Estimated by a model fitted to DFT

ML-HSE06 predicts that the F_C substitutional defect directly beside one C atom in an interstitial position in 4H-SiC (space group P63mc) (remark: shallow levels aren't counted) has a thermodynamic +1/0 level above the valence band of 2.19 eV.
estimated HSE06 predicts that Y on Ga's site next to interstitial Ga in wurtzite GaN (remark: shallow levels aren't counted) has a ε(+1/-1) − E_V of 3.1 eV.
ML-HSE06 gives a complex of a V_Ga vacancy and a F_i interstitial in zinc-blende GaP (remark: shallow levels aren't counted) a transition level above valence band (-2/-3) of 1.84 eV.
ML-estimated HSE06 gives substitutional La on the B site with a single C atom replacing N as its nearest neighbour in hexagonal BN (remark: shallow levels aren't counted) a ε(+2/+1) referenced to the valence band edge of 0.32 eV.
ML-estimated HSE06 predicts that an extra Cl atom between lattice sites in the first coordination shell of the F interstitial in c-Si (remark: shallow levels aren't counted) has a +2/0 level, VBM-referenced of 0.22 eV.
ML-estimated HSE06 predicts that Fe on Zr's site next to W on Zr's site in monoclinic ZrO2 (space group P21/c) (remark: shallow levels aren't counted) has a transition level above valence band (0/-1) of 3.38 eV.
ML-HSE06 gives a Cl_i interstitial paired with an oxygen atom at an interstitial site in cubic Y2O3 (remark: shallow levels aren't counted) a transition level for +2/+1 relative to the VBM of 0.62 eV.
ML-predicted HSE06 predicts that the Mn interstitial with substitutional Zr on the Al site as its nearest neighbour in α-Al2O3 (space group R-3c) (remark: shallow levels aren't counted) has a (0/-1) level measured from the valence band maximum of 6.97 eV.